Surrogate-model predictions

Compound & Method & Remark & Work of separation [J/m²] \\
\hline
rhombohedral RbDyO₂ (0001)/cubic ZnSe₂ (110) junction & ML-estimated r²SCAN+rVV10 & - & 0.44 \\
Pnma NiGe(001) on P63mc CdS(11-20) & ML-estimated r²SCAN+rVV10 & this method failed a lab check: work of separation & 0.79 \\
tetragonal CuGaSe₂ (101)/cubic InP (110) junction & ML-estimated r²SCAN+rVV10 & - & 0.86 \\
tetragonal AgAuF₄ (112)/rhombohedral Sr₂NI (0001) junction & ML-estimated r²SCAN+rVV10 & - & 1.03 \\
Ir (001)/valentinite-structured Sb₂O₃ (100) & ML-estimated r²SCAN+rVV10 & this method failed a lab check: a work of adhesion's change between two substrates & 1.04 \\
cubic TaC (100)/hexagonal Ti₂InN (0001) junction & ML-estimated r²SCAN+rVV10 & - & 4 \\
orthorhombic RuB₂ (001)/WC-type MoP (0001) junction & ML-estimated r²SCAN+rVV10 & - & 4.8 \\
hexagonal Zr₃Al₃C₅ (0001)/cubic LaNi₂ (111) junction & ML-estimated r²SCAN+rVV10 & - & 2.34 \\